Machine-learning estimates, not calculations

With ML-DFT-HSE06, we obtain for Be migration by the interstitial mechanism in SiC in P63mc (4H, charge 0) a migration barrier of 1.76 eV.
Calculations on Pt migration by the interstitial mechanism in BAs in F-43m (zinc-blende, charge 0) with surrogate DFT-r2SCAN yield a migration barrier of 1.21 eV.
With ML-DFT-HSE06, we obtain for Sn hopping between interstitial positions in corundum alumina (doubly positive) a migration barrier of 2.6 eV.
Calculations on vanadium hopping between interstitial positions in garnet YAG (doubly positive) with ML-predicted DFT-r2SCAN yield a migration barrier of 1.21 eV.
Calculations on Ge hopping between interstitial positions in zinc-blende ZnTe (net charge +4) with ML-DFT-HSE06 yield a migration barrier of 1.58 eV.
With ML-predicted DFT-r2SCAN, we obtain for Bi hopping between interstitial positions in rutile titanium dioxide (net charge +5) a migration barrier of 1.73 eV.
With ML-predicted DFT-r2SCAN, we obtain for Sb hopping between interstitial positions in cuprite cuprous oxide (triply positive) a migration barrier of 0.82 eV.
Calculations on N hopping between interstitial positions in tetragonal strontium titanate (net charge +5) with ML-predicted DFT-r2SCAN yield a migration barrier of 1.41 eV.